Mo₂Zn₉Al₃ (space group Pmm2) | ML-DFT (r2SCAN) | imaginary part of the dielectric constant due to interband transitions at 1.25 eV 16.8
Pt₂Si₃ (space group P2₁/c) | ML-DFT (r2SCAN) | imaginary part of the dielectric constant due to interband transitions at 1.25 eV 21.3
Mg₂AlZn₉ (space group P4/mmm) | ML-DFT (r2SCAN) | imaginary part of the dielectric constant due to interband transitions at 1.25 eV 33.7
Pr₂Co₇B₃ (space group P6/mmm) | ML-DFT (r2SCAN) | imaginary part of the dielectric constant due to interband transitions at 1.25 eV 38.8
Ru5Sc3 (space group Pmm2) | ML-DFT (r2SCAN) | imaginary part of the dielectric constant due to interband transitions at 1.25 eV 47.2
SrCa₆Cd₂ (space group C2/m) | ML-DFT (r2SCAN) | imaginary part of the dielectric constant due to interband transitions at 1.25 eV 14.2
Ca₂AuGe₃ (space group Fmmm) | ML-DFT (r2SCAN) | imaginary part of the dielectric constant due to interband transitions at 1.25 eV 11.9
YAu3Zn2 (space group Cmmm) | ML-DFT (r2SCAN) | imaginary part of the dielectric constant due to interband transitions at 1.25 eV 24.9
Co₅Zn (space group P6̄2m) | ML-DFT (r2SCAN) | imaginary part of the dielectric constant due to interband transitions at 1.25 eV 35.8
PrPd4Si2 (space group Cmmm) | ML-DFT (r2SCAN) | imaginary part of the dielectric constant due to interband transitions at 1.25 eV 25.0
BaNiGa₄ (space group Pmma) | ML-DFT (r2SCAN) | imaginary part of the dielectric constant due to interband transitions at 1.25 eV 28.3
Pt4Zn4Al3 (space group P21/m) | ML-DFT (r2SCAN) | imaginary part of the dielectric constant due to interband transitions at 1.25 eV 26.7